{"formula": "YNi in contact with cadmium sulfide (10-10)", "xc": "ML-r²SCAN with HSE06 band edges", "remark": "this method failed a lab check", "n-type barrier height [eV]": -0.13}
{"formula": "Zn4SeS3", "sg": "R3m", "xc": "ML-HSE06 with spin-orbit coupling where it matters, averaged at 300 K, over all directions", "average effective mass of holes with the HSE06 hybrid functional [m0]": 0.73}
{"formula": "amorphous C48H15Ca14N23 at 2.949 g/cm³", "xc": "ML-r²SCAN+rVV10", "remark": "a learned potential made the glass", "energy of formation from the elements [eV per atom]": -0.16}
{"formula": "SrAg2BiP", "sg": "P4/nmm", "xc": "ML-r²SCAN+rVV10", "bare plasma frequency ωpl [eV]": 4.65}
{"formula": "PtTiSF6", "sg": "I-42d", "xc": "ML-HSE06", "predicted energy band gap [eV]": 2.85}
{"formula": "tantalum carbide (100)/1L gallium(II) sulfide contact", "xc": "ML-r²SCAN+rVV10 with HSE06 band edges", "remark": "this method failed a lab check", "n-type barrier height [eV]": 0.30}
{"formula": "rhenium(10-10)/1L lead iodide contact", "xc": "ML-r²SCAN+rVV10", "Wad (unrelaxed) [J/m^2]": 0.66}
{"formula": "amorphous Hf0.74Zr0.19Y0.07O1.96", "xc": "ML-r²SCAN+rVV10", "remark": "a learned potential made the glass", "energy of formation from the elements [eV per atom]": -3.74}
{"formula": "K2CsInF6(100) surface", "sg": "Fm-3m", "xc": "ML-r2SCAN", "IP [eV]": 6.97}
{"formula": "La3BiO7", "sg": "Cmcm", "xc": "ML-r2SCAN", "static dielectric constant ε0": 26.3}
{"formula": "NaBe3Ga7W2O20", "sg": "P2/c", "xc": "ML-r²SCAN+rVV10", "compression modulus [GPa]": 154}
{"formula": "Li6LaAs3(2-1-11) surface", "sg": "P31m", "xc": "ML-r2SCAN", "surface energy [J/m^2]": 0.65}
{"formula": "ScTa5C5(101) surface", "sg": "C2/m", "xc": "ML-LDA", "workfunction [eV]": 3.96}
{"formula": "LiSr2FeN2", "sg": "P42/mnm", "case": "at 300 K", "xc": "ML-r2SCAN", "monoisotopic lattice thermal conductivity [W/(m K)]": 7.2}
{"formula": "PbWO4", "sg": "Pbcm", "case": "at 300 K", "xc": "ML-r2SCAN", "monoisotopic lattice thermal conductivity [W/(m K)]": 1.38}
{"formula": "C16H11N5S2(100) surface", "sg": "P21", "xc": "ML-r2SCAN", "surface energy [J/m^2]": 0.04}
{"formula": "SrCa4Zn3O8", "sg": "P3121", "xc": "ML-r²SCAN0", "remark": "without LO-TO splitting", "highest Γ-point phonon frequency [cm⁻¹]": 652}
{"formula": "Pnma Ca2Si(001) on Pnma BaI2(100)", "xc": "ML-r²SCAN+rVV10", "remark": "this method failed a lab check", "ideal work of separation (W_sep) [J/m^2]": 0.58}
{"formula": "NiPt4CuGa2", "sg": "P4/mmm", "xc": "ML-r2SCAN", "bare plasma frequency ωpl [eV]": 4.79}
{"formula": "Nb4AlSiC2", "sg": "P-6m2", "xc": "ML-PBEsol", "resistivity ρ at 300 K [uOhm cm]": 21.5}
{"formula": "HfMgCuAg3PO8", "sg": "I-4", "case": "at 300 K", "xc": "ML-r2SCAN", "monoisotopic lattice thermal conductivity [W/(m K)]": 1.14}
{"formula": "Bi2GeSe5", "sg": "P21/c", "xc": "ML-r2SCAN", "shear modulus G [GPa]": 11.3}
{"formula": "pentatungsten trisilicide in contact with silicon(110)", "xc": "ML-r²SCAN with HSE06 band edges", "remark": "this method failed a lab check", "n-type barrier height [eV]": 0.54}
{"formula": "CsTmGeS4", "sg": "P212121", "xc": "ML-r²SCAN+rVV10", "average electron effective mass [m0]": 1.29}
{"formula": "Ti8O3N", "sg": "P2/m", "xc": "ML-r2SCAN", "compression modulus [GPa]": 202}
{"formula": "Rb2HgGeSe4", "sg": "I-42m", "case": "(001) surface", "xc": "ML-r2SCAN", "surface energy [J/m^2]": 0.25}
{"formula": "silver(111)/1L zirconium nitride chloride contact", "xc": "ML-r²SCAN+rVV10", "Wad (unrelaxed) [J/m^2]": 0.42}
{"formula": "Ag2CdZn3Ga2S8", "sg": "R-3", "case": "Sn_Ga center, in the growth that favours it most", "xc": "ML-r²SCAN with HSE06 band edges", "remark": "further charges may be stable", "E_form (EF at midgap) [eV]": 0.54}
{"formula": "interface between gold(111) and potassium bromide (110)", "xc": "ML-r²SCAN+rVV10", "remark": "this method failed a lab check", "separation work [J/m^2]": 0.44}
{"formula": "NbCrCo", "sg": "Imma", "case": "(101) surface", "xc": "ML-RPBE", "DFT-RPBE CO adsorption energy [eV]": -2.36}
{"formula": "junction between lead metastannate and strontium titanate, (001) orientation, at the in-plane lattice constant of SrTiO3", "xc": "an ML model of a dielectric-dependent hybrid with spin–orbit coupling", "remark": "this method failed a lab check", "conduction band offset (SrTiO3 relative to PbSnO3) [eV]": -0.09}
{"formula": "La3Mn2PN4(102) surface", "sg": "P4/mmm", "xc": "ML-r2SCAN", "workfunction [eV]": 2.83}